| formula | symmetry | functional | distance to the next valence band [eV] |
|---|---|---|---|
| triclinic C₂H₅CsN₃O₃PS₂ | P1̄ | ML-r2SCAN+rVV10 | 0.02 |